Estimates, from a fitted model

For each compound: ML-estimated direct band gap [electron-volts]; ML-estimated modulus of compression [GPa]
Ge1.03S0.2Te0.8 | 0.38 37
Sb2AgBr7 | 2.6 16
Bi2ClFeS4 | 1.1 40
Sr4H3F5 | 7.0 56
NbAg3Se4 (No. 215) | 2.5 23
K0.2Cs0.8Cl | 7.5 18
As3IrO3 | 2.6 90
In1.8Ga0.2S3 | 2.7 56
calcium peroxide | 5.8 110
B3Cd3As | 1.3 80
Hg2SiSe4 (No. 62) | 1.6 40
BaErCoSe3 | 1.4 49
Al2Ag2S3O | 3.1 69
CsAuCl4 | 3.0 12
Sn0.98Ag0.02O | 2.6 34
Cs2AgBiBr2.77I3.23 | 2.2 21
Tl2Ga2SeTe3 | 1.0 24
Ca0.986Te0.755Bi0.2202P0.0389 | 1.8 39
PtGe3Sb3 (No. 8) | 0.43 80
K2SiPtC2 | 1.8 52
HN1.19O0.01 | 4.2 10
Cu1.26Ag0.54Se | 0.69 69
AlTl2Te2ICl4 | 2.4 17
GeSe0.4S0.6 | 1.4 39